A fitted model's guesses for possibly hypothetical materials:

At the ML-r²SCAN level, amorphous Al51Ti26Si23 oxide (remark: a learned potential made the glass) shows a ΔE_form of -3.06 eV per atom.
At the ML-r²SCAN level, zirconium monosilicide/AlGaN2(000-1) shows an interface energy of 0.64 J m-2.
At the ML-r²SCAN level, the V3Os–a-HfO2 interface (remark: a learned potential made the glass; this method failed a lab check) shows an effective work function of 3.87 eV.
At the ML-r2SCAN+rVV10 level, the (110) Bi1 La1 Sr1 surface (#139) shows an E_surf of 0.70 J m-2.
At the ML-HSE06 + SOC level, the Si0.28125Ge0.71875–Al0.375Ga0.625P heterointerface, pseudomorphic on GaAs0.625P0.375(001) (remark: this method failed a lab check) shows a valence-band offset (first layer minus the second layer) of 0.99 eV.
At the ML-r²SCAN level, the (001) tetragonal CdP2 surface shows an E_surf of 0.52 J m-2.
At the ML-HSE06 level, Fr2 Li2 O4 Si1 (#2) shows an electronic contribution to the dielectric constant of 2.91.
At the ML-HSE06 level, Cl on O's site in V2Te2O9 (P21/c) (remark: further charges may be stable) shows a (+1/0) defect level above the top of the valence band of 1.93 eV.